Machine-learning estimates, not calculations

zinc-blende GaP (F-43m), B on Ga's site next to N on P's site by surrogate hybrid DFT (HSE06) => binding energy (positive if they attract) (B_Ga(0) + N_P(0) + 2 e⁻ → B_Ga–N_P(-2)) -0.13 eV
β-Ga2O3 (C2/m), In on Ga's site next to Mn on Ga's site by ML-hybrid DFT (HSE06) (remark: shallow levels aren't counted) => transition level below conduction band (0/-1) 1.4 eV
alpha-Al2O3 (R-3c), Mo on Al's site next to Zr on Al's site by surrogate hybrid DFT (HSE06) => binding energy (positive if they attract) (Mo_Al(+3) + Zr_Al(+1) → Mo_Al–Zr_Al(+4)) -1.2 eV
α-SnO, La-Al pair (La<sub>Sn</sub>–Al<sub>Sn</sub>) by surrogate hybrid DFT (HSE06) (remark: shallow levels aren't counted) => transition level above valence band (0/-2) 0.6 eV